formula	method	remark	ΔVth [V]
amorphous SiO₂/HfO₂ stack with an oxide layer whose cations are 50% lanthanum and 50% uranium	ML-r2SCAN meta-GGA	a learned potential made the glass; this method failed a lab check; the HfO2 is largely crystalline	-0.327
amorphous SiO₂/HfO₂ stack with an oxide layer whose cations are 75% ytterbium and 25% polonium	ML-r2SCAN meta-GGA	a learned potential made the glass; this method failed a lab check; the HfO2 is largely crystalline	-0.600
amorphous SiO₂/HfO₂ stack with an oxide layer whose cations are 50% praseodymium and 50% mercury	ML-r2SCAN meta-GGA	a learned potential made the glass; this method failed a lab check; the HfO2 is largely crystalline	-0.757
amorphous SiO₂/HfO₂ stack with an oxide layer whose cations are 75% cerium and 25% tungsten	ML-r2SCAN meta-GGA	a learned potential made the glass; this method failed a lab check; the HfO2 is largely crystalline	-0.487
amorphous SiO₂/HfO₂ stack with an oxide layer whose cations are 75% thallium and 25% titanium	ML-r2SCAN meta-GGA	a learned potential made the glass; this method failed a lab check; the HfO2 is largely crystalline	-0.995
amorphous SiO₂/HfO₂ stack with an oxide layer whose cations are 50% boron and 50% germanium	ML-r2SCAN meta-GGA	a learned potential made the glass; this method failed a lab check; the HfO2 is largely crystalline	-0.146
amorphous SiO2/HfO2 with an oxide layer of Hg, at 3.6×10¹⁴ cations/cm²	ML-r2SCAN meta-GGA	a learned potential made the glass; this method failed a lab check; the HfO2 is largely crystalline	-0.661
amorphous SiO₂/HfO₂ stack with an oxide layer whose cations are 75% scandium and 25% zirconium	ML-r2SCAN meta-GGA	a learned potential made the glass; this method failed a lab check; the HfO2 is largely crystalline	-0.099
amorphous SiO2/HfO2 with an oxide layer of 75% Ho and 25% Pr	ML-r2SCAN meta-GGA	a learned potential made the glass; this method failed a lab check; the HfO2 is largely crystalline	-0.417
amorphous SiO₂/HfO₂ stack with an oxide layer whose cations are 75% thulium and 25% tin	ML-r2SCAN meta-GGA	a learned potential made the glass; this method failed a lab check; the HfO2 is largely crystalline	-0.212
amorphous SiO₂/HfO₂ stack with an oxide layer whose cations are 75% lithium and 25% calcium	ML-r2SCAN meta-GGA	a learned potential made the glass; this method failed a lab check; the HfO2 is largely crystalline	-0.852
amorphous SiO₂/HfO₂ stack with an oxide layer whose cations are 75% yttrium and 25% actinium	ML-r2SCAN meta-GGA	a learned potential made the glass; this method failed a lab check; the HfO2 is largely crystalline	-0.459
amorphous SiO₂/HfO₂ stack with an oxide layer whose cations are 75% lithium and 25% rubidium	ML-r2SCAN meta-GGA	a learned potential made the glass; this method failed a lab check; the HfO2 is largely crystalline	-1.323
amorphous SiO2/HfO2 with an oxide layer of 75% Bi and 25% Sn	ML-r2SCAN meta-GGA	a learned potential made the glass; this method failed a lab check; the HfO2 is largely crystalline	-0.538
amorphous SiO₂/HfO₂ stack with an oxide layer whose cations are 50% beryllium and 50% vanadium	ML-r2SCAN meta-GGA	a learned potential made the glass; this method failed a lab check; the HfO2 is largely crystalline	-0.007
amorphous SiO₂/HfO₂ stack with an oxide layer whose cations are 75% rubidium and 25% cerium	ML-r2SCAN meta-GGA	a learned potential made the glass; this method failed a lab check; the HfO2 is largely crystalline	-1.559